Estimated by a model fitted to DFT

At the surrogate r²SCAN+rVV10 level, the cubic BaSnO$_{3}$(100)/rock-salt NiO(100) interface shows a work of separation (WoS) of 2.67 J/m2.

According to surrogate r²SCAN+rVV10, the orthorhombic BaCu$_{2}$Se$_{2}$(101)/hexagonal MnTe(0001) interface has a work of separation (WoS) of 1.21 J/m2.

At the surrogate r²SCAN+rVV10 level, the orthorhombic V$_{2}$B$_{3}$(010)/α-Al(110) interface shows a work of separation (WoS) of 3.86 J/m2.

According to surrogate r²SCAN+rVV10, the cubic TaN(100)/hexagonal LiPd(0001) interface has a work of separation (WoS) of 2.77 J/m2.

According to surrogate r²SCAN+rVV10, a film of Cu(111) on TiSi(110) (remark: this method has passed no lab check, and failed one on pairs that react) has an interfacial cleavage energy of 2.71 J/m2.

According to surrogate r²SCAN+rVV10, a film of La(111) on Ti$_{5}$Si$_{3}$(10$\bar{1}$0) (remark: this method has passed no lab check, and failed one on pairs that react) has an interfacial cleavage energy of 2.7 J/m2.

At the surrogate r²SCAN+rVV10 level, Fm-3m Al(110) on P63/mmc CaIn2P2(10-10) (remark: this method failed a lab check: work of separation) shows a work of separation (WoS) of 0.74 J/m2.

According to surrogate r²SCAN+rVV10, Fm-3m Fe3Al(100) on Pm-3n V3Si(100) has a work of separation (WoS) of 4.49 J/m2.

According to surrogate r²SCAN+rVV10, Pm-3m BaSnO3(100) on Fm-3m CaTe(100) has a work of separation (WoS) of 0.94 J/m2.

According to surrogate r²SCAN+rVV10, F-43m ZnS(100) on Cmcm NaAlF4(010) has a work of separation (WoS) of 0.49 J/m2.

According to surrogate r²SCAN+rVV10, a film of Sr(001) on Ta-terminated TaB$_{2}$(0001) (remark: this method has passed no lab check, and failed one on pairs that react) has an interfacial cleavage energy of 1.75 J/m2.

At the surrogate r²SCAN+rVV10 level, the rock-salt InTe(111)/monoclinic Pd$_{5}$B$_{2}$(201) interface shows a work of separation (WoS) of 2.19 J/m2.